Surrogate-model predictions

With estimated r2SCAN+rVV10, we obtain for the HoTl(111)/indium(101) interface a W$_{sep}$ of 1.8 J/m^2.
Calculations on the YIr$_{2}$(111)/NdCd(100) interface with estimated r2SCAN+rVV10 yield a W$_{sep}$ of 3.5 J/m^2.
Calculations on the AlB2-type yttrium disilicide (10-10)/Si$_{3}$Ge(110) [diamond structure (100)] interface with estimated r2SCAN+rVV10 (remark: this method failed a lab check: work of separation) yield a W$_{sep}$ of 2.4 J/m^2.
Calculations on the discandium carbide (01-11)/TaRu(111) interface with estimated r2SCAN+rVV10 yield a W$_{sep}$ of 3.5 J/m^2.
With estimated r2SCAN+rVV10, we obtain for a lanthanum(111)/silica(100) (rutile structure) stack (remark: this method failed a lab check: a work of adhesion's change between two substrates) a W$_{sep}$ of 0.9 J/m^2.
With estimated r2SCAN+rVV10, we obtain for a magnesium(0001)/BaO-terminated barium stannate (001) (cubic perovskite structure) stack (remark: this method failed a lab check: a work of adhesion's change between two substrates) a W$_{sep}$ of 0.7 J/m^2.
With estimated r2SCAN+rVV10, we obtain for the zinc selenide (111)A/Sr$_{2}$PdO$_{3}$(001) interface a W$_{sep}$ of 0.8 J/m^2.
Calculations on Cmcm Pd3S(001) on Im-3m W(100) with estimated r2SCAN+rVV10 yield a W$_{sep}$ of 4.4 J/m^2.
With estimated r2SCAN+rVV10, we obtain for the osmium(0001)/Mn$_{2}$Au(001) interface a W$_{sep}$ of 4.4 J/m^2.
With estimated r2SCAN+rVV10, we obtain for the thallium antimony telluride (0001)/La$_{3}$TaO$_{7}$(110) interface a W$_{sep}$ of 0.8 J/m^2.
With estimated r2SCAN+rVV10, we obtain for the CuAl(11-2)/sodium telluride (110) interface (remark: this method failed a lab check: work of separation) a W$_{sep}$ of 0.8 J/m^2.
With estimated r2SCAN+rVV10, we obtain for the ZrW$_{2}$(110)/rhodium trifluoride (01-12) interface (remark: this method failed a lab check: work of separation) a W$_{sep}$ of 3.5 J/m^2.